## AsBBa2O3Sr (P63/mmc, #194)
ML-HSE06 results
electronic part of the relative permittivity (εel): 4.58